compound; space group; case; functional; remark; result
Ce6Ru2Sn; C2/m; -; ML-r2SCAN; -; reflectance (650 nm) 56 %
trigonal YZrRh₂Ge₂; #164; -; ML-r2SCAN; -; highest plasma frequency 4.9 eV
Ca3ZrIn6Cu3; Imm2; -; ML-r2SCAN; -; interband ε2 (1 eV) 38
cubic RuIr₅; #216; -; ML-r2SCAN; -; absorption of a small sphere in water (400 to 700 nm) 6.5 μm²/μm³
orthorhombic MoO₃(100) deposited on cubic Mg₂Sn(111); -; -; ML-r²SCAN+rVV10; -; shortest distance across 1.9 Å
monoclinic YMo₂SbO₉; #15; Hᵢ center; ML-r²SCAN with HSE06 band edges; further charges may be stable; transition level below conduction band (0/-1) 0.4 eV
orthorhombic CaAg₆Al₆; #71; -; ML-r2SCAN; -; interband ε2 (5 eV) 3.8
rhombohedral Be₂(AsO₃)F(0001) surface; #167; from the bulk band edges; ML-HSE06; -; electron affinity 2.2 eV